{"compound": "triclinic Cs8Th3PaCl20F4", "space_group": "#2", "method": "ML-r²SCAN+rVV10", "estimated smallest direct gap [eV]": 1.2}
{"compound": "monoclinic Li4ScFeAg4O7", "space_group": "#14", "method": "ML-HSE06", "estimated smallest direct gap [eV]": 2.8}
{"compound": "Cs2GeBr6", "space_group": "Fm-3m", "method": "ML-HSE06", "estimated smallest direct gap [eV]": 1.8}
{"compound": "BaCo2O4", "space_group": "P21/m", "method": "ML-HSE06", "estimated smallest direct gap [eV]": 3.5}
{"compound": "rhombohedral Ca2Tb2Zn2S7", "space_group": "#167", "method": "ML-r2SCAN", "remark": "4f levels left out", "estimated smallest direct gap [eV]": 2.4}
{"compound": "tetragonal Cu4Ag2AsPS8", "space_group": "#87", "method": "ML-r²SCAN+rVV10", "estimated smallest direct gap [eV]": 0.9}
{"compound": "rhombohedral Zn2Ga3BO8", "space_group": "#146", "method": "ML-HSE06", "estimated smallest direct gap [eV]": 4.4}
{"compound": "tetragonal Ba2MgGe2O7", "space_group": "#113", "method": "ML-HSE06", "estimated smallest direct gap [eV]": 5.6}
{"compound": "orthorhombic BaSrGe3W2O13", "space_group": "#19", "method": "ML-r2SCAN", "estimated smallest direct gap [eV]": 1.3}
{"compound": "triclinic PbSbO(ScO4)", "space_group": "#2", "method": "ML-HSE06", "estimated smallest direct gap [eV]": 4.0}
{"compound": "rhombohedral ZnInAsSe", "space_group": "#160", "method": "ML-r²SCANh", "estimated smallest direct gap [eV]": 1.2}
{"compound": "monoclinic K2RbFeBr5F", "space_group": "#8", "method": "ML-r²SCAN+U", "estimated smallest direct gap [eV]": 1.9}
{"compound": "monoclinic ReFI3", "space_group": "#12", "method": "ML-r²SCAN+rVV10", "estimated smallest direct gap [eV]": 1.0}
{"compound": "triclinic Ba3Sr3Fe4Te2O10", "space_group": "#2", "method": "ML-HSE06", "estimated smallest direct gap [eV]": 1.9}
{"compound": "triclinic HfTh3PbCO8", "space_group": "#2", "method": "ML-r²SCAN0", "estimated smallest direct gap [eV]": 4.1}
{"compound": "triclinic C24H34V4Co6", "space_group": "#2", "method": "ML-r²SCAN+rVV10", "estimated smallest direct gap [eV]": 1.1}
{"compound": "C2H8Cl3BeN", "space_group": "P21/c", "method": "ML-HSE06", "estimated smallest direct gap [eV]": 7.3}
{"compound": "tetragonal Ba2AgTeO6", "space_group": "#139", "method": "ML-HSE06", "estimated smallest direct gap [eV]": 1.7}
{"compound": "orthorhombic NiTh2S4", "space_group": "#43", "method": "ML-r²SCAN+rVV10", "estimated smallest direct gap [eV]": 0.8}
{"compound": "triclinic Ge18H26N2O20Bi2", "space_group": "#2", "method": "ML-HSE06", "estimated smallest direct gap [eV]": 4.0}
{"compound": "Fe8P4S5O15", "space_group": "P4122", "method": "ML-r²SCAN+U", "estimated smallest direct gap [eV]": 2.0}
{"compound": "monoclinic Na2AgCeCl6", "space_group": "#5", "method": "ML-HSE06", "estimated smallest direct gap [eV]": 4.5}
{"compound": "monoclinic KNaGdScS4", "space_group": "#10", "method": "ML-HSE06", "estimated smallest direct gap [eV]": 3.0}
{"compound": "tetragonal KAgPtSiTe4", "space_group": "#140", "method": "ML-HSE06", "estimated smallest direct gap [eV]": 1.1}